At the ML-DFT (r2SCAN) level, monoclinic Zn3BBi (space group C2/m, monoclinic) shows an absorption of a small sphere in water (400 to 700 nm) of 9.6 μm²/μm³.